{"compound": "Co in hcp Co at 400 K", "method": "ML-r²SCAN", "segregation free energy at grain boundaries (ΔF_seg) [eV]": -0.11}